Calculated results with some random noise added

Q: What does approximate HSE06 give for the C_O substitutional defect as a nearest neighbour of one Li atom in an interstitial position in m-HfO2?
A: The energy of the 0/-1 transition above the valence band top is 2.92 eV.